R-3m Ba3As2O8(01-12) on I41/amd ZrSiO4(110) | ML-r2SCAN+rVV10 (remark: this method failed a lab check) | work of interfacial separation 1.07 J m-2
Li$_6$Ga$_3$Si$_3$H$_7$OsRu$_3$ (P$\bar{1}$) | ML-DFT (r2SCAN) | hole effective mass m$_p$* 0.95 m_0
In3AsSe3 (Pmn21) | ML-r2SCAN+rVV10 (remark: without LO-TO splitting) | highest optical phonon frequency at Γ 245 cm^-1
In3Cu3IrRh12 (P42/mmc), (101) surface | ML-DFT (r2SCAN) | work function φ 4.65 eV
Sc$_3$Ru$_4$In (Pmmm) | ML-DFT (r2SCAN) | G 65 GPa
Ba$_2$ScMoO$_3$ (P4/nmm), (001) face | ML-r2SCAN+rVV10 | work function φ 1.78 eV
Pt$_2$Si contact on GaAs(001) | ML-DFT (r2SCAN) | interfacial energy γ 0.86 J m-2
Hf2NbTc3 (P4/mmm), neutral Hf vacancy, Hf-rich | ML-DFT (r2SCAN) | formation energy E$_f$ 4.78 eV
Mo$_2$SiPd$_3$ (Cmc2$_1$) | ML-r2SCAN+rVV10 | K$_0$ 233 GPa
NbS$_2$–single-layer ZrSe$_2$ interface | ML-r2SCAN+rVV10 with HSE06 band edges (remark: this method failed a lab check) | n-SBH 1.05 eV
NbCo$_4$AgRuRh$_8$ (P4mm) | ML-DFT (r2SCAN) | G 103 GPa
amorphous Ag17Te83 | ML-r2SCAN+rVV10 (remark: a learned potential made the glass) | energy of formation 0.09 eV atom⁻¹